At the ML-r2SCAN+rVV10 level, Cmcm NbB(001) on Fd-3m NdPt2(100) (remark: this method failed a lab check) shows a work of separation W_sep of 3.6 J/m².

At the ML-r2SCAN+rVV10 level, sodium bromide (100) on a titanium nitride (100) substrate, lattice match 2 (remark: this method failed a lab check) shows a work of separation W_sep of 0.4 J/m².

At the ML-r2SCAN+rVV10 level, Hf3Te2 (001) on a barium disilicate (100) substrate (remark: this method failed a lab check) shows a work of separation W_sep of 0.3 J/m².

According to ML-r2SCAN+rVV10, P63/mmc AuSn(10-11) on P-62m TaN(11-20), fit 3 (remark: this method failed a lab check) has a work of separation W_sep of 1.3 J/m².